Estimates for ideal, clean interfaces

cubic PbS(100) grown on trigonal MgI2(0001) | surrogate r2SCAN+rVV10 | ideal work of separation 0.2 J m-2
cubic YH2(110) grown on tetragonal CaHCl(001) | surrogate r2SCAN+rVV10 (remark: this method failed a lab check: work of separation) | ideal work of separation 0.5 J m-2
orthorhombic SrN6(001) grown on rhombohedral CuRhO2(10-11) | surrogate r2SCAN+rVV10 | ideal work of separation 1.1 J m-2
fcc Pt(111) grown on orthorhombic YSi(010) | surrogate r2SCAN+rVV10 | ideal work of separation 4 J m-2
tetragonal ZrSiSe(001) grown on cubic CoSi2(110) | surrogate r2SCAN+rVV10 | ideal work of separation 1 J m-2
rhombohedral PdCoO2(01-12) grown on cubic LaCd(111) | surrogate r2SCAN+rVV10 | ideal work of separation 2.8 J m-2
cubic Y2Ti2O7(110) grown on cubic Li2Se(110) | surrogate r2SCAN+rVV10 | ideal work of separation 0.7 J m-2
orthorhombic LaRh(010) grown on cubic Ni3Ge(100) | surrogate r2SCAN+rVV10 | ideal work of separation 3.1 J m-2
cubic SnF3(100) grown on hexagonal BaAgP(10-10) | surrogate r2SCAN+rVV10 | ideal work of separation 0.9 J m-2
tetragonal Ni2B(101) grown on cubic AgBr(110) | surrogate r2SCAN+rVV10 (remark: this method failed a lab check: work of separation) | ideal work of separation 1.5 J m-2
tetragonal CdAs2(100) grown on tetragonal BaTe3(101) | surrogate r2SCAN+rVV10 | ideal work of separation 0.8 J m-2
hexagonal Mg(10-11) grown on oP10-CrB4(001) | surrogate r2SCAN+rVV10 | ideal work of separation 2.4 J m-2
orthorhombic Si2N2O(110) grown on orthorhombic Sr2Si(100) | surrogate r2SCAN+rVV10 | ideal work of separation 2.6 J m-2
cubic LuS(100) grown on tetragonal Ba4As2O(001) | surrogate r2SCAN+rVV10 (remark: this method failed a lab check: work of separation) | ideal work of separation 0.7 J m-2
cubic VN(100) grown on trigonal PtSe2(0001) | surrogate r2SCAN+rVV10 | ideal work of separation 0.7 J m-2
P63/mmc Ru(10-11) on Pm-3m PdCu3(111) | surrogate r2SCAN+rVV10 | ideal work of separation 4 J m-2
Pmmn Cu3Al(100) on P-421m BaS3(100) | surrogate r2SCAN+rVV10 (remark: this method failed a lab check: work of separation) | ideal work of separation 1.5 J m-2
hexagonal MoC(10-10) grown on triclinic HfZrO4(110) [baddeleyite (110)] | surrogate r2SCAN+rVV10 (remark: this method failed a lab check: work of separation) | ideal work of separation 1.4 J m-2
P-6m2 WN(0001) on Fm-3m HfO2(111) | surrogate r2SCAN+rVV10 (remark: this method failed a lab check: work of separation) | ideal work of separation 2.4 J m-2
tetragonal HfSiS(001) grown on B2 TbMg(110) | surrogate r2SCAN+rVV10 | ideal work of separation 1.5 J m-2
tetragonal TiAl(001) grown on trigonal MgAl2C2(0001) | surrogate r2SCAN+rVV10 (remark: this method failed a lab check: work of separation) | ideal work of separation 3 J m-2
I-42m Cu2HgGeS4(110) on Fd-3m Si(110) | surrogate r2SCAN+rVV10 | ideal work of separation 1.9 J m-2
anti-ThCr2Si2-type Gd2BiO2(001) grown on tetragonal Zr5Te4(110) | surrogate r2SCAN+rVV10 | ideal work of separation 1.6 J m-2
cubic PtAl(100) grown on MAX-phase Zr2InN(0001) | surrogate r2SCAN+rVV10 | ideal work of separation 3.9 J m-2
I41/amd In2S3(001) on Fd-3m MgSc2S4(100) | surrogate r2SCAN+rVV10 | ideal work of separation 0.6 J m-2
C15 MgCu2(100) grown on cubic CsPbBr3(110) | surrogate r2SCAN+rVV10 (remark: this method failed a lab check: work of separation) | ideal work of separation 0.7 J m-2
fcc Cu(111) grown on hexagonal BeO(10-10) | surrogate r2SCAN+rVV10 (remark: this method failed a lab check: work of separation) | ideal work of separation 0.8 J m-2
cubic Nb3Ge(100) grown on cubic YbHg(100) | surrogate r2SCAN+rVV10 | ideal work of separation 2.8 J m-2
rhombohedral Bi3Se4(0001) grown on rhombohedral BiI3(01-12) | surrogate r2SCAN+rVV10 (remark: this method failed a lab check: work of separation) | ideal work of separation 0.2 J m-2
fcc Co(100) grown on orthorhombic antiperovskite Ba3GeO(010) | surrogate r2SCAN+rVV10 (remark: this method failed a lab check: work of separation) | ideal work of separation 0.9 J m-2
hexagonal ZrNi3(10-10) grown on rock-salt InTe(100) | surrogate r2SCAN+rVV10 | ideal work of separation 2.2 J m-2
cubic NiMnSb(111) grown on hexagonal Pd2Ge(10-10) | surrogate r2SCAN+rVV10 | ideal work of separation 3.3 J m-2